Estimates from a network trained on simulations for real and hypothetical materials.

With ML-DFT-HSE06, we obtain for CuHfSnO5 (Cc) a predicted band gap E$_g$ of 3.42 eV.
Calculations on Na$_2$LaTcO$_6$ (No. 4) with ML-DFT-HSE06 yield a predicted band gap E$_g$ of 2.62 eV.
Calculations on Tb2YN (P-3m1) with ML-DFT-HSE06 (remark: 4f levels left out) yield a predicted band gap E$_g$ of 0.00 eV.
With ML-DD-RSH-CAM with spin-orbit coupling, we obtain for cesium tetragermanate (No. 6) a predicted band gap E$_g$ of 7.29 eV.